Estimates for ideal, clean interfaces

ML-estimated r²SCAN+rVV10 predicts that Cd(0001) on MgAl2O4(001) (spinel structure) (remark: this method failed a lab check: a work of adhesion's change between two substrates) has an ideal work of separation of 0.44 J/m^2. ML-estimated r²SCAN+rVV10 gives cubic InAs (110) covered by orthorhombic CaBr2 (110) an ideal work of separation of 0.34 J/m^2. ML-estimated r²SCAN+rVV10 predicts that hexagonal Zr (0001) covered by hexagonal LiPd (10-10) has an ideal work of separation of 3.99 J/m^2. ML-estimated r²SCAN+rVV10 predicts that Ce(001) on WO3(−101) (monoclinic tungsten trioxide structure) (remark: this method failed a lab check: a work of adhesion's change between two substrates) has an ideal work of separation of 2.13 J/m^2.